Machine-learning estimates, not calculations

[surrogate r2SCAN+rVV10] β-Ta2N(0001) on a cubic InSb(100) substrate (remark: this method failed a lab check: work of separation): work of separation (WoS) = 2.75 J m⁻²
[surrogate r2SCAN+rVV10] tetragonal Mo2B(101) on a cubic Fe4N(111) substrate: work of separation (WoS) = 5.14 J m⁻²
[surrogate r2SCAN+rVV10] hexagonal NiAs(10-11) on an orthorhombic Nb2C(100) substrate: work of separation (WoS) = 3.81 J m⁻²
[surrogate r2SCAN+rVV10] hexagonal Ti2GaC(0001) on a tetragonal Nb4N5(100) substrate: work of separation (WoS) = 4.18 J m⁻²
[surrogate r2SCAN+rVV10] Pnma NiSi(111) on P63/mmc Zr(10-11): work of separation (WoS) = 4.85 J m⁻²
[surrogate r2SCAN+rVV10] Cmcm Zr3AlN(021) on P6/mmm SrPd5(10-10): work of separation (WoS) = 4.76 J m⁻²
[surrogate r2SCAN+rVV10] rock-salt MgO(100) on an orthorhombic BaCl2(100) substrate: work of separation (WoS) = 0.26 J m⁻²
[surrogate r2SCAN+rVV10] P63/m Nb3S4(10-10) on Fm-3m Ir(100): work of separation (WoS) = 2.97 J m⁻²
[surrogate r2SCAN+rVV10] tetragonal PrOCl(001) on a palmierite-type Ba3P2O8(0001) substrate: work of separation (WoS) = 0.24 J m⁻²
[surrogate r2SCAN+rVV10] L12 NbRh3(111) on a trigonal Ac2O3(0001) substrate (remark: this method failed a lab check: work of separation): work of separation (WoS) = 2.02 J m⁻²
[surrogate r2SCAN+rVV10] P6/mmm La10Si8O3(10-10) on P6/mmm SrPd5(0001): work of separation (WoS) = 3.71 J m⁻²
[surrogate r2SCAN+rVV10] trigonal Hf2N2S(01-11) on a cubic BeSe(110) substrate: work of separation (WoS) = 0.94 J m⁻²